Surrogate-model predictions

{"formula": "aluminum nitride", "case": "(Ca_Al–O_i) defect complex", "xc": "ML-predicted hybrid DFT (HSE06)", "remark": "shallow levels aren't counted", "(0/-) charge transition level below the CBM [eV]": 4.21}